Estimates for ideal, clean interfaces

Crystal	Method	Remark	Result
Fm-3m Pt(111) on P-3m1 Co2AlSi2(0001)	ML-predicted r2SCAN+rVV10	-	work of separation (WoS) 4.39 J/m2
RuB₂(001) (Pmmn) deposited on Li₃Sb(100) (Fm-3m)	ML-predicted r2SCAN+rVV10	this method failed a lab check: work of separation	work of separation (WoS) 2.36 J/m2
Nb₃Te(111) (Pm-3n) deposited on Ag(111) (Fm-3m)	ML-predicted r2SCAN+rVV10	-	work of separation (WoS) 2.35 J/m2
Sc(0001) on TaN(10−10) (tungsten carbide structure)	ML-predicted r2SCAN+rVV10	this method has passed no lab check, and failed one on pairs that react	interfacial cleavage energy 3.92 J/m2
In(101) on a ZnTiO₃(0001) substrate	ML-predicted r2SCAN+rVV10	this method failed a lab check: a work of adhesion's change between two substrates	interfacial cleavage energy 0.75 J/m2
HfN(100) (Fm-3m) deposited on Co(0001) (P6₃/mmc)	ML-predicted r2SCAN+rVV10	-	work of separation (WoS) 3.3 J/m2
TiSi₂(010) (Cmcm) deposited on SrTiO₃(100) (Pm-3m)	ML-predicted r2SCAN+rVV10	this method failed a lab check: work of separation	work of separation (WoS) 2.03 J/m2
Ta₂C(0001) (P-3m1) deposited on Na₂PtO₂(010) (Immm)	ML-predicted r2SCAN+rVV10	this method failed a lab check: work of separation	work of separation (WoS) 1.99 J/m2
Zr₂InN(0001) (P6₃/mmc) deposited on Pd₂Ge(10-10) (P-62m)	ML-predicted r2SCAN+rVV10	-	work of separation (WoS) 4.22 J/m2
Pm-3n Nb3Sn(111) on P-3m1 CaI2(0001)	ML-predicted r2SCAN+rVV10	this method failed a lab check: work of separation	work of separation (WoS) 0.52 J/m2
Ni₂In₃(10-10) (P-3m1) deposited on YSi(001) (Cmcm)	ML-predicted r2SCAN+rVV10	-	work of separation (WoS) 2.3 J/m2
KAgO(101) (I4/mmm) deposited on Ba₂MgWO₆(111) (Fm-3m)	ML-predicted r2SCAN+rVV10	-	work of separation (WoS) 0.91 J/m2
Co₂B(110) (I4/mcm) deposited on XeF₃(10-1) (P2₁/c)	ML-predicted r2SCAN+rVV10	this method failed a lab check: work of separation	work of separation (WoS) 3.57 J/m2
R-3m GeSb2Te4(0001) on R-3m Tl2O(0001)	ML-predicted r2SCAN+rVV10	-	work of separation (WoS) 0.32 J/m2
Bi₄Se₃(0001) (R-3m) deposited on MoSe₂(0001) (P6₃/mmc)	ML-predicted r2SCAN+rVV10	this method failed a lab check: work of separation	work of separation (WoS) 0.33 J/m2
KLuS₂(0001) (R-3m) deposited on As₂Te₃(100) (C2/m)	ML-predicted r2SCAN+rVV10	-	work of separation (WoS) 0.29 J/m2